Estimates for ideal, clean interfaces

1. cubic FeCo(110) deposited on trigonal La2O2S(0001): ML-r2SCAN+rVV10 (remark: this method failed a lab check: work of separation) work of separation 1.21 J/m²
2. Li(110)/Al-terminated V2AlC(0001) stack: ML-r2SCAN+rVV10 (remark: this method has passed no lab check, and failed one on pairs that react) work of separation 1.82 J/m²
3. Cd(0001)/AlN(10−10) stack: ML-r2SCAN+rVV10 (remark: this method failed its lab check) work of separation 1.2 J/m²
4. P4/mmm SrNb4O6(001) on Fd-3m Fe3O4(100): ML-r2SCAN+rVV10 work of separation 1.99 J/m²
5. P213 CoSi(111) on Pm-3m ThTe(111): ML-r2SCAN+rVV10 work of separation 3.16 J/m²
6. orthorhombic Pd3Te2(110) deposited on rutile IrO2(110): ML-r2SCAN+rVV10 work of separation 1.86 J/m²
7. monoclinic La2Si2O7(001) deposited on orthorhombic CaCl2(110): ML-r2SCAN+rVV10 work of separation 1.07 J/m²
8. Pmc21 InGaN2(100) [wurtzite (11-20)] on I-42m Cu2ZnGeSe4(001): ML-r2SCAN+rVV10 work of separation 1.36 J/m²
9. P-6m2 MoP(10-11) on I4/mmm ZrH2(101): ML-r2SCAN+rVV10 work of separation 3.01 J/m²
10. Fm-3m Co2MnGa(111) on Fm-3m BaSe(100): ML-r2SCAN+rVV10 (remark: this method failed a lab check: work of separation) work of separation 1.26 J/m²
11. hexagonal PdTe(10-11) deposited on orthorhombic MoO3(100): ML-r2SCAN+rVV10 (remark: this method failed a lab check: work of separation) work of separation 0.41 J/m²
12. Pm-3m CoAl(110) on I4/mcm Cr5B3(101): ML-r2SCAN+rVV10 work of separation 4.68 J/m²
13. bcc Na(110) deposited on rhombohedral NiS(11-20): ML-r2SCAN+rVV10 work of separation 1.88 J/m²
14. Pm-3m VRh3(110) on Pm-3m LaSn3(110): ML-r2SCAN+rVV10 work of separation 3.56 J/m²
15. rhombohedral B13C2(0001) deposited on orthorhombic BaTiO3(100): ML-r2SCAN+rVV10 (remark: this method failed a lab check: work of separation) work of separation 2.59 J/m²
16. orthorhombic KNbO3(010) deposited on tetragonal SnF4(001): ML-r2SCAN+rVV10 work of separation 0.51 J/m²